Estimated by a model fitted to DFT

{"compound": "zincblende gallium phosphide", "space_group": "F-43m", "system": "vanadium diffusing interstitially, q = 0", "method": "ML-HSE06", "migration barrier [eV]": 1.18}
{"compound": "bulk 2H-molybdenum disulfide", "space_group": "P6₃/mmc", "system": "Pt diffusing interstitially, q = +2", "method": "surrogate r2SCAN", "migration barrier [eV]": 1.19}
{"compound": "Si", "space_group": "Fd-3m", "system": "Br migration by the interstitial mechanism, diamond-cubic, charge -1", "method": "ML-estimated HSE06", "migration barrier [eV]": 1.2}
{"compound": "α-quartz silica", "space_group": "P3₂21", "system": "Zn diffusing interstitially, q = +1", "method": "ML-estimated HSE06", "migration barrier [eV]": 0.11}
{"compound": "diamond-cubic carbon", "space_group": "Fd-3m", "system": "C-vacancy-assisted migration of C-site Ag, q = -2", "method": "estimated r2SCAN", "migration barrier [eV]": 8.94}
{"compound": "4H-silicon carbide", "space_group": "P6₃mc", "system": "W diffusing interstitially, q = +3", "method": "ML-r2SCAN", "migration barrier [eV]": 2.19}
{"compound": "zincblende boron nitride", "space_group": "F-43m", "system": "Cu diffusing interstitially, q = +2", "method": "estimated r2SCAN", "migration barrier [eV]": 0.96}
{"compound": "zincblende cadmium telluride", "space_group": "F-43m", "system": "Te-vacancy-assisted migration of Te-site Si, q = -2", "method": "ML-estimated r2SCAN", "migration barrier [eV]": 1.77}